## Zr$_{4}$ScS$_{8}$ (R$\bar{3}$m, no. 166)
ML-DFT (r2SCAN) results
transverse wave speed c$_{T}$: 3.4 km/s

## Co$_{6}$Nb$_{7}$B$_{8}$ (P6/m, no. 175)
ML-DFT (r2SCAN) results
transverse wave speed c$_{T}$: 4.6 km/s

## C18H36N8O8Cl2 (P-1)
ML-r2SCAN+rVV10 results
transverse wave speed c$_{T}$: 2.1 km/s

## AlRh$_{5}$Ti$_{4}$ (P4/mmm, no. 123)
ML-DFT (r2SCAN) results
transverse wave speed c$_{T}$: 2.6 km/s

## CaSi$_{5}$Al$_{7}$ (Imm2, no. 44)
ML-DFT (r2SCAN) results
transverse wave speed c$_{T}$: 3.9 km/s

## AlMgAuTi (Pmmm, no. 47)
ML-DFT (r2SCAN) results
transverse wave speed c$_{T}$: 2.8 km/s

## Pd$_{4}$W$_{5}$Ti (P4/mmm, no. 123)
ML-DFT (r2SCAN) results
transverse wave speed c$_{T}$: 2.6 km/s

## In$_{7}$BP$_{7}$Pb$_{14}$O$_{43}$ (R3m, no. 160)
ML-DFT (r2SCAN) results
transverse wave speed c$_{T}$: 2.2 km/s

## Ti3HfZn2 (P4/mmm)
ML-DFT (r2SCAN) results
transverse wave speed c$_{T}$: 2.7 km/s

## Zr$_{3}$Tl$_{2}$TeAsPd (P$\bar{4}$2m, no. 111)
ML-DFT (r2SCAN) results
transverse wave speed c$_{T}$: 1.9 km/s

## filled skutterudite Os$_{4}$YP$_{12}$
ML-DFT (r2SCAN) results
transverse wave speed c$_{T}$: 3.9 km/s

## Ru2TmSi2 (I4/mmm, tetragonal)
ML-DFT (r2SCAN) results
transverse wave speed c$_{T}$: 3.1 km/s

## IrNiLa$_{2}$Ge$_{4}$ (Amm2, no. 38)
ML-DFT (r2SCAN) results
transverse wave speed c$_{T}$: 2.4 km/s

## Ti$_{6}$Sr$_{9}$TeO$_{24}$ (I4/mmm, no. 139)
ML-DFT (r2SCAN) results
transverse wave speed c$_{T}$: 4.3 km/s

## Sn$_{3}$NiPd$_{4}$Sr$_{2}$ (P$\bar{4}$m2, no. 115)
ML-DFT (r2SCAN) results
transverse wave speed c$_{T}$: 1.5 km/s

## Co2WZn (P4/mmm)
ML-DFT (r2SCAN) results
transverse wave speed c$_{T}$: 2.9 km/s

## Rh$_{4}$Ag$_{3}$Cu$_{11}$Mg$_{3}$ (I$\bar{4}$, no. 82)
ML-DFT (r2SCAN) results
transverse wave speed c$_{T}$: 2.3 km/s

## Ni$_{2}$Cd$_{5}$Mg$_{5}$O$_{12}$ (C2/m, no. 12)
ML-r2SCAN+U results
transverse wave speed c$_{T}$: 3.6 km/s

## Mn2Tl3C4Br15 (I4/mcm)
ML-r2SCAN+rVV10 results
transverse wave speed c$_{T}$: 1.2 km/s

## LaSr$_{2}$Si$_{6}$ (P6/mmm, no. 191)
ML-DFT (r2SCAN) results
transverse wave speed c$_{T}$: 2.3 km/s

## Fe$_{2}$V$_{4}$AlSbO$_{16}$ (P$\bar{1}$, no. 2)
ML-r2SCAN+U results
transverse wave speed c$_{T}$: 3.4 km/s

## Ni$_{2}$TiGe$_{6}$ (P6/mmm, no. 191)
ML-DFT (r2SCAN) results
transverse wave speed c$_{T}$: 2.7 km/s

## NiZr$_{5}$Ge$_{3}$ (P1, no. 1)
ML-DFT (r2SCAN) results
transverse wave speed c$_{T}$: 3.2 km/s

## BaRhAl4 (Pmma)
ML-DFT (r2SCAN) results
transverse wave speed c$_{T}$: 3.0 km/s